Estimated by a model fitted to DFT

diamond cubic silicon [No. 227], Na–Co defect pair (Na_i–Co_i) by estimated HSE06 hybrid DFT (remark: shallow levels aren't counted) → transition level ε(+/0) measured from the VBM 1.02 eV
4H-SiC [P63mc], Bi on Si's site next to Ca on Si's site by ML-predicted HSE06 hybrid DFT → E_bind (Bi_Si^- + Ca_Si^2- ⇌ (Bi_Si–Ca_Si)^3-, energy cost of separating the pair) -0.44 eV
2H-tungsten diselenide, Re–B defect pair (Re_W–B_W) by ML-estimated HSE06 hybrid DFT → E_bind (Fermi energy at the conduction band edge, energy cost of separating the pair) 0.59 eV
zinc-blende aluminum arsenide, vacancy–Ca defect pair (V_As–Ca_Al) by ML-estimated HSE06 hybrid DFT → E_bind (Ca_Al^- + V_As^+ ⇌ (Ca_Al–V_As)^0, energy cost of separating the pair) 1.54 eV
bixbyite In2O3 [Ia-3], Ti on In's site next to interstitial Cl by ML-HSE06 hybrid DFT → E_bind (Ti_In^+ + Cl_i^+ ⇌ (Ti_In–Cl_i)^2+, energy cost of separating the pair) -0.06 eV
2H-molybdenum(IV) sulfide [No. 194], O–Ge defect pair (O_S–Ge_Mo) by estimated HSE06 hybrid DFT → E_bind (neutral defects, energy cost of separating the pair) 0.12 eV
alpha-aluminium oxide, Cu–Ag defect pair (Cu_i–Ag_Al) by ML-predicted HSE06 hybrid DFT (remark: shallow levels aren't counted) → transition level ε(-/3-) measured from the VBM 7.84 eV
monoclinic zirconium oxide [No. 14], Zn–Hf defect pair (Zn_Zr–Hf_Zr) by ML-predicted HSE06 hybrid DFT (remark: shallow levels aren't counted) → transition level ε(-/2-) measured from the VBM 1.2 eV